Crystal, Space group, Method, Result
CsF (caesium fluoride), "Fm-3m, no. 225", ML-r2SCAN+rVV10 shifted to the HSE06 gap, onset of direct absorption at 1 per μm 7.69 eV
Ta2Ti4C5F, "C2/m, no. 12", ML-r2SCAN, transverse sound speed 4.40 km/s